Compound, Space group, System, Theory, Remark, Result
CaRu5Ga6, "Immm, no. 71", -, ML-r²SCAN, -, mean interband ε2 from 800 to 2500 nm 30.1
amorphous La67Fe33 oxide, -, -, ML-r²SCAN+rVV10, a learned potential made the glass, mean coordination of the cations 6.07
BaAl2, "P6_3/mmc, no. 194", "neutral vacant Al site, Al-rich conditions", ML-r²SCAN, -, unrelaxed formation energy 1.21 eV
Zn2MnPt4Sn3, "R3m, no. 160", -, ML-r²SCAN, -, density 11.9 g/cm³
Sr2VIrO6, "R-3, no. 148", -, ML-r²SCAN, -, distance to the next valence band of its spin 0.003 eV
HgSi2O5, "P-1, no. 2", -, ML-HSE, -, birefringence 0.102
Ti3WB4, "Pmmm, no. 47", -, ML-r²SCAN, -, predicted band gap with spin-orbit coupling 0.00 eV
La6InBi2S3, "C2/m, no. 12", -, ML-r²SCAN+rVV10, -, resistivity times mean free path 38.9 ×10⁻¹⁶ Ω m²
Ba2Zn5Co3, P4mm, -, ML-r²SCAN, -, colour CIELAB (L*) 79.1
Cu2HgGeS4(001)/titanium trialuminide (101) interface, -, -, ML-r²SCAN+rVV10, -, shortest distance across 2.29 Å
Ni3Ge4, "Pnma, no. 62", "neutral vacant Ge site, Ge-rich conditions", ML-r²SCAN, -, change of net moment 0.00 μB
Ba2SrCaTe2O2, C2/c, -, ML-r²SCAN+rVV10, -, mean sound speed 2.39 km/s